## YRh/AlP(001) stack
ML-r2SCAN with HSE06 band edges results
remark: this method failed a lab check
electron barrier: 0.36 eV

## AlBe on amorphous Al2O3 with 2 O/nm² between them
ML-r²SCAN results
remark: a learned potential made the glass; this method failed a lab check
effective work function: 3.57 eV

## double-layer CrAgP2S6
ML-r2SCAN+rVV10 results
remark: this method failed a lab check
work of separation: 0.252 J/m²

## NbHf2N3 (P4_2/m)
ML-r2SCAN, quasi-harmonic to first order results
mean linear thermal expansion at 300 K by r2SCAN: 6.0 10⁻⁶/K